crystal; symmetry; case; method; ionisation energy [eV]
Cs3Zn2Te4P(130) slab; Ibam, orthorhombic; from the bulk band edges; ML-r2SCAN+rVV10; 3.87